# Predictions of a model fitted to DFT for possibly hypothetical materials (not calculations)

ML-r²SCAN+U run on TiMg2O4 (I41/a), (110) surface plane, from the bulk band edges finished: IP = 6.53 eV
ML-r²SCAN run on V6NiCo (Pm-3) finished: shear modulus μ = 110 GPa